Q: What does ML-r2SCAN give for AuIr4Sr2Zn3 in P-4m2?
A: The ε1 at 633 nm is -2.4.